{"formula": "SbTe₅", "sg": "R3̄m", "xc": "ML-r2SCAN", "remark": "without LO-TO splitting", "highest zone-center phonon frequency [cm-1]": 152}
{"formula": "Sr2Ag2ZrO5", "sg": "Pm", "xc": "ML-r2SCAN", "remark": "without LO-TO splitting", "highest zone-center phonon frequency [cm-1]": 652}